Values estimated by a neural network (not calculations).

* Na9Sr2Li3Cl16 (space group Fm-3m): ML-r2SCAN + SOC SOC-corrected r2SCAN band gap 6.14 eV
* Ta5PaW4 (space group P4/mmm): ML-DFT (r2SCAN) ε_2 at 3 eV excluding the intraband (Drude) term 17.4
* melt-quenched amorphous 48.7SiO2–47.7SnO2–3.6In2O3 (mol%): ML-r2SCAN+rVV10 (remark: a learned potential made the glass) avg. CN of cations 4.83
* cubic BaNbO3 (111) with a tetragonal CuAl2 (110) overlayer: ML-r2SCAN+rVV10 contact potential difference Φ(CuAl2) − Φ(BaNbO3) 0.38 eV